# Machine-learning estimates for known or invented materials

interface of Al0.3125Ga0.6875P with In0.5625Ga0.4375As0.375P0.625, (110) orientation, at the in-plane lattice constant of GaP / ML-HSE06 with spin–orbit coupling (remark: this method failed a lab check) / Ev(first layer) - Ev(second layer): -0.8 eV
interface of GaAs with In0.625Al0.1875Ga0.1875As, (110) orientation, at the in-plane lattice constant of InP / ML-HSE06 with spin–orbit coupling (remark: this method failed a lab check) / Ev(first layer) - Ev(second layer): 0.2 eV
interface of Si0.625Ge0.375 with In0.625Ga0.375P, (001) orientation, at the in-plane lattice constant of GaAs / ML-HSE06 with spin–orbit coupling (remark: this method failed a lab check) / Ev(first layer) - Ev(second layer): 0.5 eV
GaSb/Zn0.8125Mg0.1875Te on InP(001) / ML-HSE06 with spin–orbit coupling (remark: this method failed a lab check) / Ev(first layer) - Ev(second layer): 0.9 eV